# Values estimated by a neural network

Within ML-r²SCAN+U, the (010) surface of Mg2SiO4 (space group Fddd) (from the bulk band edges) is found to have an ionization energy of 7.85 eV.
NaCd2InS4 (space group R32) was studied in ML-HSE, where its predicted energy band gap equals 2.51 eV.
amorphous Ta65Ti26Hf9 oxide was studied in ML-r²SCAN+rVV10 (remark: a learned potential made the glass), where its tensile modulus equals 100 GPa.
The (100) surface of NiSe2O5 (space group C2/c) was studied in ML-r²SCAN, where its surface energy per unit area equals 0.22 J m-2.
Ra4HgOs2O10 (space group I422) was studied in ML-r²SCAN, where its bulk modulus K equals 98 GPa.
zirconium aluminum lanthanum oxynitride glass (Al/(Zr+Al+La) = 0.36, La/(Zr+Al+La) = 0.27, N/(N+O) = 0.43) was studied in ML-r²SCAN (remark: a learned potential made the glass), where its static relative permittivity εr equals 21.4.
The (10-11) surface of Ra3Sb2O8 (space group R-3m) was studied in ML-r²SCAN, where its ionization energy equals 4.74 eV.
BaIn2Te2S2 (space group Cccm) (at a temperature of 300 K) was studied in ML-r²SCAN+rVV10, where its κL (isotopically pure) equals 1.58 W m⁻¹ K⁻¹.
Within an ML model of a dielectric-dependent hybrid with spin–orbit coupling, the PbTiO3/LaScO3 heterojunction (substrate: LaScO3(001)) (remark: this method failed a lab check) is found to have a band offset VBM(PbTiO3) − VBM(LaScO3) of 1.11 eV.
Zr2MoN4 (space group Amm2) was studied in ML-r²SCAN, where its ΔHf equals -1.38 eV atom⁻¹.
Within ML-r²SCAN+rVV10 with HSE06 band edges, V_Bi in SrBiAlS4 (space group P21/m) (at the chemical potential limit most favorable to the defect) (remark: further charges may be stable) is found to have a formation energy with the Fermi level at midgap of 1.23 eV.
Within ML-r²SCAN+rVV10, the (112) surface of LuScSb2Se6 (space group P-4m2) is found to have an ionization energy of 5.31 eV.